# Properties predicted by machine learning for known or invented materials (not calculations)

Crystal, Symmetry, Functional, Static dielectric constant
rubidium thallium iodide Rb₄TlI₅, "Immm, No. 71", ML-r2SCAN+rVV10, 6.9
lanthanum niobium oxide LaNbO₄, "P2/c, No. 13", ML-r2SCAN meta-GGA, 18.7
CdAl2O4, Fd-3m, ML-r2SCAN meta-GGA, 9.6
BiSb₃S₆, "P2₁/m, No. 11", ML-r2SCAN and r2SCAN+rVV10, 89
SrCa8Bi6, R-3, ML-r2SCAN and r2SCAN+rVV10, 14.9
MgSnSiO₅, "Pnma, No. 62", "ML-r2SCAN, with HSE06's ε∞", 8.7
Li₄Zn₂Sn₂Te₅Se₆, "P1̄, No. 2", ML-r2SCAN meta-GGA, 18.9
CsKPuPbO₈, "P4̄2₁m, No. 113", ML-r2SCANh, 10.6
barium bismuth titanium oxide BaBi₄Ti₄O₁₅, "P1, No. 1", ML-r2SCAN meta-GGA, 71
CaSm8V4Sn3O24, P1, ML-r2SCAN+U and HSE06, 20.7
NaGaAl2O5, Cc, ML-r2SCAN meta-GGA, 8.4
Bi₄Ge₄O₁₁S, "Ibca, No. 73", ML-r2SCAN+D4, 25.6
aluminum gallium antimonide AlGa₂Sb₃, "Cc, No. 9", ML-r2SCAN and r2SCAN+rVV10, 14.3
slawsonite (SrAl₂Si₂O₈), -, ML-r2SCANh, 6.05
Rb₃Na₉Bi₄ intermetallic, "Ibam, No. 72", ML-r2SCAN and r2SCAN+rVV10, 15.8
K2NiF4-type Rb₂MnF₄, -, ML-r2SCAN+U and HSE06, 7.9
NiTe₇Se₈O₃₂, "C2/m, No. 12", ML-r2SCANh, 18.8
calcium indium telluride CaIn₂Te₄, "I4̄, No. 82", ML-r2SCAN+rVV10, 11.4
potassium cobalt oxide KCoO₂, "R3̄m, No. 166", ML-r2SCAN meta-GGA, 9.1
barium calcium silver phosphide BaCaAg₂P₂, "P3̄m1, No. 164", ML-r2SCAN meta-GGA, 27.0
Sr₄Cd₄Ga₂Cu₂Se₁₁, "P3̄m1, No. 164", ML-HSEsol, 12.2
Lu₂TaAgGeO₈, "P2₁/c, No. 14", ML-r2SCAN meta-GGA, 18.6
Ni₃Y₂Si₃O₁₂, "Cc, No. 9", ML-r2SCAN+U and HSE06, 10.2
BaSr₃Ge₄N₈O₃₂, "Cm, No. 8", ML-r2SCAN0, 6.47
Ba16PO15, P212121, ML-r2SCAN and HSE06, 27.8
CH₃Ga₃S, "P2₁/c, No. 14", ML-r2SCAN and r2SCAN+rVV10, 6.7
Zn₂Ga₃TePSe₄, "Cm, No. 8", ML-r2SCAN and r2SCAN+rVV10, 10.5
cesium bismuth fluoride Cs₃BiF₇, "Cm, No. 8", ML-r2SCAN meta-GGA, 7.9
AcO(NO₃), "Pmmn, No. 59", ML-r2SCAN meta-GGA, 10.3
Lu₂Ge₂O₇, "Fd3̄m, No. 227", ML-HSE06 hybrid DFT, 18.1
Ba6Hf3Mo2Pb3O24, P21/c, ML-r2SCAN meta-GGA, 48.3
SmSeF, P4/nmm, ML-r2SCAN meta-GGA, 16.5